Machine-learning estimates for possibly hypothetical materials (not simulated directly).

Calculations on a CuZn(110)/ceria(111) stack with ML-r²SCAN+rVV10 with HSE06 band edges yield a Schottky barrier Φn of 0.82 eV.
Calculations on Ca₄In₃Sc (#221) with ML-DFT (PBEsol) yield a predicted band-gap energy of 0.00 eV.
With ML-r2SCAN meta-GGA, we obtain for a neutral missing Pd atom (VPd) in Pd₉SnTi₂ (#123) (Pd-rich) an energy of formation of 1.49 eV.
With ML-HSE06 + SOC, we obtain for the InAsP (P content 25%)/indium arsenide heterojunction on a (001) InP₀.₈₇₅Sb₀.₁₂₅ substrate (remark: this method failed a lab check) a CBO (InAs relative to InAs₀.₇₅P₀.₂₅) of -0.13 eV.
With ML-r2SCAN meta-GGA, we obtain for Fe at infinite dilution in Rh a dissolution energy from the elemental solute of -0.39 eV.
With ML-r²SCAN+rVV10, we obtain for two-layer CuBiAs₂S₆ (bulk space group 148) (remark: this method failed a lab check) a separation work of 0.303 J m-2.
Calculations on CdNiO₁₂P₄ (#15) with ML-r²SCAN+U and HSE06 yield a static dielectric constant of 5.75.
Calculations on Mg and Sr on each other's sites in Sr3LaMgAl4 (R-3m) (charge: 0) with ML-r2SCAN meta-GGA yield a defect formation energy E_form of a closely spaced antisite pair of 0.92 eV.
Calculations on LaO₆Ti₃ (#8) with ML-r²SCAN+U yield a predicted band-gap energy of 0.83 eV.
Calculations on ClF₃Tc (#35) with ML-r²SCAN+rVV10 yield an effective hole mass of 8.9 m_e.
Calculations on N on O's site in YTaO4 (P2/c) with ML-r²SCAN with HSE06 band edges (remark: further charges may be stable) yield an acceptor level (-1/0) above Ev of 1.94 eV.
With ML-HSE06 hybrid DFT, we obtain for Nb-site Ti (TiNb) in AsNbO₅ (#85) (remark: further charges may be stable) an acceptor level (-1/0) above Ev of 1.45 eV.
With ML-HSE06 hybrid DFT, we obtain for NaO₈Ta₃ (#206) (remark: without LO-TO splitting) a top zone-centre optical mode of 967 cm⁻¹.
With ML-r2SCAN meta-GGA, we obtain for a neutral S vacancy in FrSc5S8 (C2/m) (S-rich) an energy of formation of 4.19 eV.
Calculations on a-In–W–Zn–Sn–O (28.8 at.% In, 4.9 at.% W, 2.6 at.% Zn, 1.1 at.% Sn and 62.6 at.% O) with ML-r²SCAN+rVV10 (remark: a learned potential made the glass) yield an energy of formation from the elements of -1.86 eV atom⁻¹.
With ML-r2SCAN meta-GGA, we obtain for LaNbO4 (Pnc2) (at 300 K) an isotope-pure lattice thermal conductivity (LTC) of 2.61 W/(m K).
Calculations on the (112) CuPtY surface (#44) with ML-RPBE yield a work function φ of 3.55 eV.
With ML-r²SCAN+rVV10, we obtain for a neutral missing Ag atom (VAg) in Ag₃BiO₃ (#162) (Ag-rich) an energy of formation of 0.65 eV.
With ML-r²SCAN with HSE06 band edges, we obtain for Li on Sr's site in SrBi2Nb2O9 (Cmc21) (in the growth that favours it most) (remark: further charges may be stable) a ΔHf (EF = E_VBM + Eg/2) of 0.84 eV.
Calculations on the β-Al₀.₇₅In₀.₂₅GaO₃/β-Al₁.₂₅In₀.₂₅Ga₀.₅O₃ heterojunction on a (010) β-Al₀.₅In₀.₂₅Ga₁.₂₅O₃ substrate with an ML model of a dielectric-dependent hybrid + SOC (remark: this method failed a lab check) yield a VBO (β-Al₀.₇₅In₀.₂₅GaO₃ relative to β-Al₁.₂₅In₀.₂₅Ga₀.₅O₃) of 0.16 eV.
With ML-HSE06 hybrid DFT, we obtain for the (001) surface of C12H8Cl2SrN4 (Pnnm) (from the bulk band edges) a VBM depth below vacuum of 6.87 eV.
Calculations on BaSr(HPO4)2 (P21/c) (at 300 K) with ML-r2SCAN meta-GGA yield an isotope-pure lattice thermal conductivity (LTC) of 1.32 W/(m K).
Calculations on a-Si–Ti–Mg–O–N (17.1 at.% Si, 16.4 at.% Ti, 2.1 at.% Mg, 55.4 at.% O and 9 at.% N) with ML-r2SCAN meta-GGA (remark: a learned potential made the glass) yield a predicted bandgap energy with band tails included of 2.30 eV.
With ML-HSE06 + SOC, we obtain for the aluminum antimonide/In₀.₁₈₇₅Al₀.₈₁₂₅As₀.₂₅Sb₀.₇₅ heterojunction on a (001) In₀.₁₂₅Al₀.₈₇₅Sb substrate (remark: this method failed a lab check) a CBO (In₀.₁₈₇₅Al₀.₈₁₂₅As₀.₂₅Sb₀.₇₅ relative to AlSb) of -0.13 eV.